an ML model of a dielectric-dependent hybrid + SOC gives the junction between Ba$_{0.5}$Sr$_{0.5}$Hf$_{0.5}$Ti$_{0.5}$O$_{3}$ and PbZrO$_{3}$ (substrate: SrSnO$_{3}$(001)) (remark: this method failed a lab check) a VBM of Ba$_{0.5}$Sr$_{0.5}$Hf$_{0.5}$Ti$_{0.5}$O$_{3}$ relative to PbZrO$_{3}$ of -0.98 eV.
ML-r²SCAN gives RbNaReH$_{9}$(001) (Pnma, no. 62) (from the bulk band edges) a VBM depth below vacuum of 6.60 eV.
ML-r2SCAN with HSE06 band edges gives H in an interstitial position (H$_{\mathrm{i}}$) in ordered Sn$_{0.875}$Ge$_{0.125}$O$_{2}$ (Immm, no. 71) (at the defect's most favorable μ limit) (remark: further charges may be stable) a defect formation enthalpy with the Fermi energy at midgap of -0.53 eV.
ML-HSE predicts that a Cl atom occupying an O lattice site (ClO) in C$_{6}$H$_{12}$O$_{2}$ (P-1, no. 2) (remark: further charges may be stable) has a (-1/0) CTL above the VBM of 5.90 eV.